These calculated values have been blurred a little, so none is exact.

Our approximate HSE06 hybrid DFT estimate of the migration barrier along [1 0 0] for indium diffusing interstitially in ordered ferroelectric ZrHfO₄ (Pc, +3 charge state) (remark: r2SCAN's barrier changed by +0.40 eV from the smaller supercell to the larger, so it may not be converged in the cell's size) is 2.72 eV.
With approximate PBE0, the charge-state transition level (0/−) referenced to the VBM for the strontium-fluorine pair (Sr_Hf–Fᵢ) in monoclinic HfO₂ (P2₁/c) (remark: Sr_Hf–F_i(0) can rearrange into a lower defect; the host may rearrange around Sr_Hf–F_i(0); Sr_Hf–F_i(-1) can rearrange into a lower defect; the host may rearrange around Sr_Hf–F_i(-1); Sr_Hf–F_i can rearrange into a lower defect) is 0.98 eV.
For a system consisting of helium diffusing interstitially in monoclinic ZrO₂ (P2₁/c, neutral), the approximate HSE06 hybrid DFT (1 0 0) in-plane migration barrier is 1.36 eV.
Result for the gallium-carbon pair (Ga_Si–Cᵢ) in 4H-SiC, approximate HSE06 hybrid DFT level, E_bind (neutral defects, positive means attraction): about 3.0 eV.
Evaluating the valence band offset (In₀.₅Al₀.₅P relative to In₀.₅Ga₀.₅P) for the junction between the In₀.₅Al₀.₅P layer and the underlying (001)-oriented In₀.₅Ga₀.₅P with approximate r2SCAN meta-GGA gives about -0.13 eV.
In the approximate HSE06 hybrid DFT description of a silicon divacancy (V_Si–V_Si) in 4H-SiC (remark: v_Si–v_Si(-4) can rearrange into a lower defect; v_Si–v_Si(-4) may not be converged; v_Si(-4) may not be converged; v_Si can rearrange into a lower defect), the E_bind (n-type limit, E_F = E_c, positive means attraction) is -2.43 eV.
This section concerns the aluminum-aluminum pair (Al_Zn–Al_Zn) in zinc-blende ZnS (F4̄3m), whose E_bind (neutral defects, positive means attraction) in approximate HSE06 hybrid DFT is 0.23 eV.
The entry for lithium in hexagonal close-packed cobalt at 550 K records the approximate r2SCAN meta-GGA segregation energy at the most favorable site as -0.43 eV.
This section concerns Al migration by the vacancy mechanism in SiC (F-43m, 3C, on Si's site, paired with a vacancy of Si, charge -2, unpaired electrons: 3) (remark: The lowest form has the vacancy as far from the guest as the definition allows, so they may repel, and be kept together only by the definition; If the spin changes on the way, to 1 unpaired electrons, the barrier in r2SCAN could be as low as 3.68 eV; If the spin changes on the way, to 1 unpaired electrons, the barrier in HSE06 could be as low as 3.61 eV), whose migration barrier in all three dimensions in approximate HSE06 hybrid DFT is about 3.6 eV.
Turning to vacancy-mediated silver diffusion on the niobium sublattice in Nb, the approximate r2SCAN meta-GGA vacancy formation energy (E_vf) amounts to 2.65 eV.
